Estimates, from a fitted model

Columns: ML-estimated formation enthalpy [eV/atom]; ML-estimated highest phonon frequency [cm^-1]
Cd2Se: -0.36, 159
Al$_7$Ni$_{10}$: -0.56, 383
ScNiO2: -2.58, 622
LaCr2ClO4: -2.74, 681
Hf$_2$Er$_2$S$_7$: -2.03, 381
BiLiCl$_4$: -1.35, 326
C2/c Ce3Ti2S8I: -1.95, 402
Ag$_4$P$_2$O$_7$: -1.49, 1090
ZnHfN$_2$: -1.20, 695
GaRbH$_4$: -0.23, 1821
BiTeF: -1.13, 228
Ca2LiO2: -2.64, 422
Mg$_3$V$_4$O$_{13}$: -2.62, 1009
LaNaCl$_4$: -2.56, 230
Pbca Br$_4$Pd: -0.27, 281
Li$_2$B$_3$H$_{11}$: -0.24, 2446
K6Be2C3S11: -0.93, 1278
Li3AsWS5: -0.92, 503
Sb5O9: -1.54, 794
Pt$_2$Na$_2$S$_3$: -0.79, 361
CaRu2: -0.05, 288
Ni$_7$Ir: -0.01, 285
AgPrSe$_2$: -1.41, 180
FeO$_4$Sr$_3$: -2.68, 493
HgMg$_2$O$_2$: -2.13, 561
PbNaRb$_5$O$_5$: -1.41, 487
CdLu: -0.37, 116
dithallium triselenide: -0.23, 221
P2$_1$/c AgTa: 0.15, 179
sodium hexafluorostannate(IV): -2.92, 604
Ge$_2$H: 0.09, 1313
Mg0.91Be0.09O: -3.11, 614